## CaCuHgZrSe₄ in P1
ML-r2SCAN results
DOS at the Fermi level: 0.20 per eV per atom